Estimates, from a fitted model

# ML-estimated elastic constant c11 [gigapascals]; ML-estimated Debye temperature [K]; ML-estimated atomic volume [Å³]; ML-estimated bulk modulus [GPa]; ML-estimated highest phonon frequency ω_max [cm⁻¹]
ErOF, 258 402 12.77 150 530
ScTaV, 147 220 18.76 110 300
ZrPt0.06Si0.94, 274 477 17.57 150 410
Al1.4Se2.6, 37.6 219 25.5 25 430
Cr5SiB2, 446 697 10.27 220 670
KCl0.69Br0.31, 38.7 209 32.5 18 160
C0.9Fe0.1, 445 859 8.73 170 1500
Tb0.6Er0.4P, 185 349 22.5 100 290
LaGd4TaO10, 236 395 14.24 150 750
Sc4Si3, 193 503 19.06 100 390
Nb0.832B1.9Mg0.1, 576 851 9.09 270 830
Zr(TeO4)2, 265 489 12.31 130 910
GdF13, 20.4 182 15.61 11 1000
AuSi (P213), 156 222 17.13 110 350
KRbBr2 (Fm-3m), 34.2 149 38.7 14 110
Cs2SeBr6 (Fm-3m), 19.2 125 34.1 14 220
TlP, 83 201 26.1 55 300
Ti2Sc2.92Ag0.08, 110 335 21.6 70 250
CaIF, 66 207 25.0 24 340
CdCl, 30.7 160 25.8 23 230
BrN (I4/mmm), 9.5 117 28.1 7.7 1000
K0.42Li0.58YF4, 109 388 13.13 69 470
NdB1.465O4.395, 212 478 11.34 130 1400
Dy2Ir1.9Ru0.1O7, 346 377 11.88 200 690